According to ML-r²SCAN, neutral v_Te in AgTe4ThY (P31m, no. 157) (Te-rich) has a formation energy E_f of 2.74 eV.
At the ML-r²SCAN level, a (111)-oriented surface of GeN4Zn4 (P-1, no. 2) shows an ionization potential (IP) of 4.65 eV.